# Predictions of a model fitted to DFT for real and hypothetical materials (not first-principles results)

With ML-r2SCAN and r2SCAN+rVV10, we obtain for Sr2Al2Se5 in C2/c a high-frequency dielectric constant of 4.99.